Rough figures, taken from calculations and perturbed at random

crystal, space group, system, functional, remark, migration barrier (along [0 0 1]) [eV]
Ga2O3, C2/m, "migration of interstitial Ti, β-phase, charge +4", approximate r2SCAN, -, 1.15
GeO2, P3121, "migration of interstitial indium, α-quartz, charge +1", approximate r2SCAN, "The lowest form's or the saddle's largest moves, in the smaller cell and then in HSE06, add up to over 0.8 Å, so HSE06's value is less sure", 0.74